Estimates, from a fitted model

ML-estimated ΔH_f [eV per atom]:
AlSi: 0.00
CaNiPtSe4: -0.77
CsCaO: -1.84
Cs2Se: -1.32
Nd4N3: -1.41
NaZnN: -0.23
EuCe2PbS5: -2.01
Si2P: -0.18
CoRh3 (Pm-3m): 0.00
HfAl2.5Zn0.5: -0.43
TaZn6: -0.09
LiErBe4Ge3: -0.37
Zr0.1Ta0.9N (Fm-3m): -1.24
Si3F: -0.79
Rb3PS3: -1.18
ZrAgNS: -1.16
Ni3Ir: 0.01
LiC3Br12Cl: -0.22
Sr2Co(B3O6)2: -2.74
YBr: -1.55
K2TiW3O12: -2.46
Na4Ge3Te5Se: -0.61
Al0.5Zr0.5Ru: -0.74
Ru7C3: 0.10